Surrogate-model predictions

formula	method	ideal work of separation (W_sep) [J/m²]
P63/mmc Ru(10-11) on Cmcm BaPd(111)	surrogate r2SCAN+rVV10	2.7